Machine-learning estimates, not calculations

Q: What does estimated HSE06 give for manganese in an interstitial position complexed with tin on the germanium site (Mn$_\text{i}$–Sn$_\text{Ge}$) in zinc-blende SiGe (F-43m, No. 216) (ordered arrangement of the alloy atoms) (remark: shallow levels aren't counted)?
A: The (+1/0) CTL above the VBM is 0.85 eV.